Surrogate-model predictions for materials that may not exist (not calculations).

At the ML-r2SCAN shifted to the HSE06 gap level, CsBO2 (cesium metaborate) (No. 167) shows an Abbe number (νd) of 62.2.
At the ML-r2SCAN shifted to the HSE06 gap level, As2O5 (arsenic pentoxide) (No. 4) shows an Abbe number (νd) of 36.8.